PdGe on CdZnTe2(110) | ML-r2SCAN with HSE06 band edges (remark: this method failed a lab check) | electron Schottky barrier: 0.69 eV
β-Ga₂O₃(-201) contacted by HfW₂ | ML-r2SCAN with HSE06 band edges (remark: this method failed a lab check) | electron Schottky barrier: -0.15 eV
ZrNi2Si2 on Ge(001) | ML-r2SCAN with HSE06 band edges (remark: this method failed a lab check) | electron Schottky barrier: 0.60 eV
ZnO(10-10) contacted by RuAl | ML-r2SCAN with HSE06 band edges (remark: this method failed a lab check) | electron Schottky barrier: -0.18 eV
Ge(111) contacted by Nb₃Sn | ML-r2SCAN with HSE06 band edges (remark: this method failed a lab check) | electron Schottky barrier: 0.51 eV
3C-SiC(110) contacted by Yb₃Si₅ | ML-r2SCAN with HSE06 band edges (remark: this method failed a lab check) | electron Schottky barrier: 0.51 eV
YSb on SiGe(110) | ML-r2SCAN with HSE06 band edges (remark: this method failed a lab check) | electron Schottky barrier: 0.70 eV
AlGaN₂(0001) contacted by Mo₃Ge | ML-r2SCAN with HSE06 band edges (remark: this method failed a lab check) | electron Schottky barrier: 1.65 eV
Si(111) contacted by LaZn₄, with Te segregation | ML-r2SCAN with HSE06 band edges (remark: this method failed a lab check) | electron Schottky barrier: 0.37 eV
SiGe(001) contacted by Ti₃Ir | ML-r2SCAN with HSE06 band edges (remark: this method failed a lab check) | electron Schottky barrier: 0.48 eV
CrB on Si(001), with segregated Se | ML-r2SCAN with HSE06 band edges (remark: this method failed a lab check) | electron Schottky barrier: 0.44 eV
TiB on GaN(10-10) | ML-r2SCAN with HSE06 band edges (remark: this method failed a lab check) | electron Schottky barrier: 0.71 eV
Si(111) contacted by HfGa₃, with La segregation | ML-r2SCAN with HSE06 band edges (remark: this method failed a lab check) | electron Schottky barrier: 0.36 eV
Si(001) contacted by ZrB₁₂, with In segregation | ML-r2SCAN with HSE06 band edges (remark: this method failed a lab check) | electron Schottky barrier: 0.40 eV
AlN(000-1) contacted by Li | ML-r2SCAN with HSE06 band edges (remark: this method failed a lab check) | electron Schottky barrier: 2.39 eV
diamond(001) contacted by Ti₃AlC₂ | ML-r2SCAN with HSE06 band edges (remark: this method failed a lab check) | electron Schottky barrier: 3.98 eV
YAg on ZnO(10-10) | ML-r2SCAN with HSE06 band edges (remark: this method failed a lab check) | electron Schottky barrier: -0.28 eV
InGaP₂(001) contacted by Ta₃Sn | ML-r2SCAN with HSE06 band edges (remark: this method failed a lab check) | electron Schottky barrier: 0.84 eV
InAlAs₂(001) contacted by La₃Sn₇ | ML-r2SCAN with HSE06 band edges (remark: this method failed a lab check) | electron Schottky barrier: 0.26 eV
Ge(110) contacted by VSn₂ | ML-r2SCAN with HSE06 band edges (remark: this method failed a lab check) | electron Schottky barrier: 0.69 eV
c-BN(001) contacted by SrSi | ML-r2SCAN with HSE06 band edges (remark: this method failed a lab check) | electron Schottky barrier: 2.77 eV
ZnS(001) contacted by IrSn₂ | ML-r2SCAN with HSE06 band edges (remark: this method failed a lab check) | electron Schottky barrier: 1.60 eV
TaPd3 on α-Ga2O3(0001) | ML-r2SCAN with HSE06 band edges (remark: this method failed a lab check) | electron Schottky barrier: 0.85 eV
SiGe(110) contacted by ScAl₃ | ML-r2SCAN with HSE06 band edges (remark: this method failed a lab check) | electron Schottky barrier: 0.56 eV